Machine-learning estimates, not calculations

According to ML-r2SCAN+rVV10, the ZrS(001)/Cu2ZnGeS4(001) interface (remark: this method failed a lab check: work of separation) has a work of separation of 1.09 J/m².
According to ML-r2SCAN+rVV10, P-4m2 AlInAs2(001) [zincblende (100)] on Fm-3m Mg2Sn(111) has a work of separation of 1 J/m².